Surrogate-model predictions

At the surrogate r2SCAN+rVV10 level, Pt(111) in contact with MoN(10−10) (δ-MoN type) (remark: this method has passed no lab check, and failed one on pairs that react) shows a work of separation of 2.66 J m-2. According to surrogate r2SCAN+rVV10, Pnma AlO2H(100) on P4mm BaTiO3(100) has a work of separation of 0.9 J m-2. According to surrogate r2SCAN+rVV10, the Ir3Si(101)/Cu3Au(111) interface has a work of separation of 3.84 J m-2. At the surrogate r2SCAN+rVV10 level, the Ir2P(110)/MnF2(100) interface (remark: this method failed a lab check: work of separation) shows a work of separation of 0.61 J m-2. According to surrogate r2SCAN+rVV10, I4/mmm MoSi2(001) on C2/m Nb6C5(021) has a work of separation of 2.98 J m-2. According to surrogate r2SCAN+rVV10, the RuAl(110)/LaS(100) interface has a work of separation of 2.29 J m-2. At the surrogate r2SCAN+rVV10 level, CuAu(101) on BeAl2O4(100) (olivine structure) (remark: this method failed a lab check: a work of adhesion's change between two substrates) shows a work of separation of 1.34 J m-2. At the surrogate r2SCAN+rVV10 level, the AgAlS2(101)/ZnSnP2(100) interface shows a work of separation of 0.6 J m-2. At the surrogate r2SCAN+rVV10 level, the LaSb5O12(10-14)/CuBSe2(110) interface shows a work of separation of 0.86 J m-2. At the surrogate r2SCAN+rVV10 level, the Ru(0001)/ilmenite-type CaSnO3(01-12) interface (remark: this method failed a lab check: work of separation) shows a work of separation of 1.66 J m-2. At the surrogate r2SCAN+rVV10 level, the CuInS2(110)/V2MoO8(010) interface shows a work of separation of 0.71 J m-2. At the surrogate r2SCAN+rVV10 level, the MgTe2O5(001)/cubic C(110) interface shows a work of separation of 0.62 J m-2. According to surrogate r2SCAN+rVV10, the Ir3Ge7(110)/trigonal SiO2(10-11) interface (remark: this method failed a lab check: work of separation) has a work of separation of 1.52 J m-2. At the surrogate r2SCAN+rVV10 level, R-3m KErTe2(0001) on P-3m1 AgScSe2(10-10) shows a work of separation of 0.3 J m-2. At the surrogate r2SCAN+rVV10 level, the LaB6(111)/Ni(111) interface shows a work of separation of 3.05 J m-2. At the surrogate r2SCAN+rVV10 level, the Bi(0001)/KMgH3(110) interface (remark: this method failed a lab check: work of separation) shows a work of separation of 0.28 J m-2. According to surrogate r2SCAN+rVV10, the Pd7Se2(001)/NaHoS2(10-14) interface (remark: this method failed a lab check: work of separation) has a work of separation of 1.18 J m-2. According to surrogate r2SCAN+rVV10, the HfB12(111)/NiSb(0001) interface has a work of separation of 4.07 J m-2. According to surrogate r2SCAN+rVV10, the Y2C(0001)/TiAl(101) interface has a work of separation of 2.59 J m-2. At the surrogate r2SCAN+rVV10 level, the ScS(100)/Li3TaO4(001) interface (remark: this method failed a lab check: work of separation) shows a work of separation of 0.87 J m-2. At the surrogate r2SCAN+rVV10 level, the PdCoO2(0001)/In(110) interface shows a work of separation of 3.59 J m-2. According to surrogate r2SCAN+rVV10, the V3B4(001)/Ba3As2O8(0001) interface (remark: this method failed a lab check: work of separation) has a work of separation of 0.65 J m-2. At the surrogate r2SCAN+rVV10 level, the BaAg2(011)/Ir(100) interface shows a work of separation of 2.73 J m-2. At the surrogate r2SCAN+rVV10 level, the NbRh3(100)/Zr5Ge3(10-10) interface shows a work of separation of 4.75 J m-2.